Surrogate-model predictions

With ML-estimated HSE06, we obtain for the Zn_Hf–Co_i pair in ordered Hf0.5Zr0.5O2 (Pc) (modeled as an ordered alloy) (remark: shallow levels aren't counted) a transition level above valence band (0/-1) of 3.29 eV.